Estimates, from a fitted model

Columns: ML-estimated lattice thermal conductivity [W/mK]; ML-estimated thermal conductivity λ [W/(m K)]; ML-estimated heat of formation [eV/atom]; ML-estimated modulus of compression [gigapascals]; ML-estimated atomic volume [Å³]
Pb0.99V0.01S 1.89, 2.07, -0.51, 53, 26.1
La2AlGe (space group Fm-3m) 3.12, 3.10, -0.75, 58, 27.9
Li0.5Ge0.3Si0.7Pb1.75S4 0.54, 0.59, -0.72, 34.6, 23.6
Yb0.94Fe4P0.3621Sb11.7079 1.25, 1.50, -0.20, 91, 21.9
PSbS3 1.22, 1.34, -0.29, 18.6, 24.6
Sr2GaPt2 1.75, 5.2, -0.86, 77, 23.7
Co0.7Ni0.3Sb3 4.84, 5.01, -0.14, 95, 22.9
LiHgP (space group F-43m) 1.97, 2.81, -0.38, 58, 18.55